Values estimated by a neural network (not simulated directly):

1. monoclinic Mo2N3 (Cm, No. 8): ML-DFT (r2SCAN) shear modulus 180 GPa